Hf₃₁.₈Al₂.₈O₆₀.₉N₄.₆ glass by ML-r2SCAN meta-GGA (remark: a learned potential made the glass) -> static dielectric constant 19
Ca₂₁.₉Zr₁₂Al₄.₆Hf₂.₉O₅₈.₆ glass by ML-r2SCAN meta-GGA (remark: a learned potential made the glass) -> static dielectric constant 16
HZO glass (Zr:Hf = 84:16) by ML-r2SCAN meta-GGA (remark: a learned potential made the glass) -> static dielectric constant 24
amorphous Ni36Si33B31 oxide by ML-r2SCAN meta-GGA (remark: a learned potential made the glass) -> static dielectric constant 5.6
Sn₂₂.₃P₅.₈Ge₄.₂O₆₇.₆ glass by ML-r2SCAN meta-GGA (remark: a learned potential made the glass) -> static dielectric constant 12
Si₃₁.₃La₆.₄O₄₂.₃N₁₉.₉ glass by ML-r2SCAN meta-GGA (remark: a learned potential made the glass) -> static dielectric constant 9
Ti₂₂.₅Ba₁₆.₃O₆₁.₂ glass by ML-r2SCAN meta-GGA (remark: a learned potential made the glass) -> static dielectric constant 17
lanthanum-boron-nitrogen glass (44 at.% La, 12 at.% B and 44 at.% N, mass density 2.466 g cm⁻³) by ML-r2SCAN meta-GGA (remark: a learned potential made the glass) -> static dielectric constant 20